ZnMoFe4O8 [F-43m] | ML-r²SCAN+U and HSE06 | static dielectric constant ε_0 15.3